non-crystalline Ga₀.₃₂Ge₀.₁₃As₀.₀₆Te₀.₄₉ by ML-r²SCAN+rVV10 (remark: a learned potential made the glass) → Young's modulus (Y) 33.3 GPa
intermetallic SrCoAuAl₅ in #44 by ML-DFT-r2SCAN → ΔEf -0.45 eV per atom
film of TaPt₃ on Ge(100) by ML-r²SCAN with HSE06 band edges (remark: this method failed a lab check) → electron Schottky barrier 0.59 eV
MgIrAs (magnesium iridium arsenide) in #109 by ML-DFT-r2SCAN → predicted Eg 0.00 eV